# Estimates from a network trained on simulations for known or invented materials (not simulated directly)

ML-DFT (r2SCAN) run on Th2SnO5 (P-3m1) finished: gap slope with pressure = -40 meV/GPa
ML-DFT (r2SCAN) run on Ba2SrPrW2N7 (Fddd) finished: elastic constant (C44) = 29.6 GPa
ML-r²SCAN+rVV10 run on Hg₂Sb₃Au₃I₃Cl (C2/c) finished: magnetic moment = 0.000 μB per atom
ML-DFT (r2SCAN) run on CoSi(BO₃)₂ (I4/mmm) finished: estimated least direct gap = 2.07 eV
ML-r²SCAN+SOC run on LaDyO₂Cl₂ (P2₁/m) finished: valence spin splitting coefficient α = 0.0000 eV Å
ML-r²SCAN+rVV10 run on La3NdMg2Sb2Rh (P63/mmc) finished: interband ε2 (0.75 eV) = 29.6
ML-r²SCAN+rVV10 run on AgHgInSe3 (Cm) finished: vibrational free energy (50 K) = 18.6 meV/atom
ML-r²SCAN+U+rVV10 shifted to the HSE06 gap run on Cs₂LiVCl₆ (P-3m1) finished: onset of direct absorption at 1 per μm = 3.32 eV
ML-DFT (r2SCAN) run on HfCo₂Pd₉ (I4/mmm) finished: reflectance (633 nm) = 61.2 %
ML-r²SCAN+rVV10 run on CuPdO₂ (P4/mmm) finished: magnetic moment = 0.000 μB per atom
ML-DFT (r2SCAN) run on Ca₂HfIr₃ (P6₃/mmc) finished: permittivity at 633 nm (ε1) = -1.1
ML-DFT (r2SCAN) run on ZrTiSi2 (Fm-3m) finished: interband ε2 (1.25 eV) = 29.1